* a-Ta₀.₉La₀.₁O₂.₄ on a 1L-MoS₂ substrate: ML-r2SCAN with hybrid band edges (remark: a learned potential made the glass; this method failed a lab check) electron barrier 1.31 eV
* ScRh₃ on top of AlGaN₂(0001̄): ML-r2SCAN with HSE06 band edges (remark: this method failed a lab check) electron barrier 0.96 eV
* triclinic lanthanum disilicate (space group P1̄, triclinic), (011̄) slab, from the bulk band edges: ML-DFT (r2SCAN) ionization potential 7.03 eV
* Ni₂In on top of SiGe(110): ML-r2SCAN with HSE06 band edges (remark: this method failed a lab check) electron barrier 0.70 eV
* CaPtF₆(011̄2) [R3̄]/GaAs(110) [F4̄3m] interface: ML-r2SCAN+rVV10 with HSE06 band edges valence offset (film less substrate) -3.88 eV
* tetragonal cerium manganese phosphide (Ce₂MnP₄) (space group P4̄m2, tetragonal): ML-r2SCAN+rVV10 plasma frequency 3.08 eV
* bilayer CoMoTe₄: ML-r2SCAN+rVV10 (remark: this method failed a lab check) work of separation 0.410 J/m²
* TiPt₃ on top of InGaP₂(110): ML-r2SCAN with HSE06 band edges (remark: this method failed a lab check) electron barrier 0.80 eV
* a-Si₀.₆₅Ba₀.₃₅O₁.₃₇N₀.₁₉: ML-r2SCAN+rVV10 (remark: a learned potential made the glass) formation energy -2.90 eV/atom
* Ga₀.₁₈₇₅Al₀.₈₁₂₅As/ZnTe₀.₃₇₅Se₀.₆₂₅, pseudomorphic on Hg₀.₅₆₂₅Zn₀.₄₃₇₅S₀.₅Se₀.₅(110): ML-HSE06 with spin–orbit coupling (remark: this method failed a lab check) hole barrier from the first layer into the second 0.16 eV
* monoclinic copper gallium aluminum sulfide (CuGaAl₂S₅) (space group C2, monoclinic), S antisite on the Al site (S_Al): ML-hybrid DFT (HSE06) (remark: further charges may be stable) transition level above valence band (+1/0) 0.38 eV
* In7Mo4Ru7Rh (space group Amm2), (110) surface: ML-DFT (r2SCAN) surface energy 1.52 J/m²
* monoclinic indium aluminum oxide (InAlO₃) (space group P2₁/c, monoclinic), W substituting for In (W_In): ML-r2SCAN with HSE06 band edges (remark: further charges may be stable) transition level above valence band (0/-1) 4.31 eV
* Ba5NpCuW3S10 (space group P21212): ML-hybrid DFT (HSE06) predicted band gap 1.04 eV
* monoclinic niobium oxynitride (space group P2₁/c, monoclinic), W substituting for Nb (W_Nb): ML-hybrid DFT (HSE06) (remark: further charges may be stable) transition level above valence band (+1/0) 2.47 eV
* Hg0.125Zn0.875S0.125Se0.875/Hg0.5Zn0.4375Cd0.0625S on GaAs(001): ML-HSE06 with spin–orbit coupling (remark: this method failed a lab check) electron barrier from the first layer into the second -0.78 eV